ML estimates for materials that may not exist (not calculations)

[ML-r2SCAN+U shifted to the HSE06 gap] SrVTa2O6 in C2/c: refractive index extrapolated to infinite wavelength = 2.41
[ML-r2SCAN+rVV10 shifted to the HSE06 gap] C6H8B2O6 in C2/c: refractive index extrapolated to infinite wavelength = 1.65
[ML-r2SCAN+rVV10 shifted to the HSE06 gap] Cd2BeTe3 in C2: refractive index extrapolated to infinite wavelength = 2.71
[ML-r2SCAN shifted to the HSE06 gap with spin–orbit coupling] Tl3Sb2Mo5O20F5 in P-1: refractive index extrapolated to infinite wavelength = 2.02
[ML-r2SCAN shifted to the HSE06 gap] Co3Sn4H3Pb2O18 in Cm: refractive index extrapolated to infinite wavelength = 2.18
[ML-r2SCAN shifted to the HSE06 gap] HfAlZn2TeNO7 in P2/c: refractive index extrapolated to infinite wavelength = 1.98
[ML-r2SCAN+rVV10 shifted to the HSE06 gap] Si14H4Bi4O2S2 in P21/c: refractive index extrapolated to infinite wavelength = 3.12
[ML-r2SCAN+rVV10 shifted to the HSE06 gap] Sr2Al5Tl2GeAs7 in C2/c: refractive index extrapolated to infinite wavelength = 3.34